Surrogate-model predictions for materials that may not exist.

We ran an ML model of the study of adsorption in HSE06+D4 (starting from r²SCAN's structures) on the Ir3Zn(10-11) surface in R-3m, #166 and found that its H adsorption energy (HSE06+D4) is -0.79 eV.